{"formula": "HfYN2", "sg": "R-3m, no. 166", "xc": "ML-DFT (r2SCAN)", "shear modulus [GPa]": 165}
{"formula": "TiInSbO6", "sg": "P312, no. 149", "xc": "ML-DFT (r2SCAN)", "bulk modulus [GPa]": 180}
{"formula": "Na12UMo5O24", "sg": "P1", "xc": "ML-hybrid DFT (HSE06)", "estimated band gap [eV]": 4.2}
{"formula": "Ta8CrIn3B8Pd8", "sg": "P3m1, no. 156", "xc": "ML-DFT (r2SCAN)", "plasma frequency [eV]": 2.7}
{"formula": "USr2K3S6", "sg": "C2/m, no. 12", "xc": "ML-DFT (r2SCAN)", "electronic permittivity by r2SCAN": 4.2}
{"formula": "amorphous Si95C5 oxynitride with 41% N", "xc": "ML-r2SCAN+rVV10", "remark": "a learned potential made the glass", "formation energy [eV/atom]": -2.0}
{"formula": "AlAs/In0.375Ga0.625As heterostructure grown on GaAs(001)", "xc": "ML-HSE06 + SOC", "remark": "this method failed a lab check", "electron barrier from the first layer into the second [eV]": -0.4}
{"formula": "Y (0001) on a KTaO3 (110) substrate", "xc": "ML-r2SCAN+rVV10 with HSE06 band edges", "electron barrier [eV]": -0.4}
{"formula": "β-AlGaO3/β-Ga2O3 heterostructure grown on β-Al0.5In0.5GaO3(010)", "xc": "an ML model of a dielectric-dependent hybrid + SOC", "remark": "this method failed a lab check", "hole barrier from the first layer into the second [eV]": 0.0}
{"formula": "bcc molybdenum", "case": "single selenium impurity atom", "xc": "ML-DFT (r2SCAN)", "heat of solution from its element [eV]": 1.5}
{"formula": "Ni3CuGe6O16", "sg": "P21, no. 4", "xc": "ML-DFT (r2SCAN)", "estimated band gap [eV]": 1.1}
{"formula": "MoIn2Ra3O9", "sg": "P21, no. 4", "xc": "ML-hybrid DFT (HSE06)", "electronic permittivity": 4.4}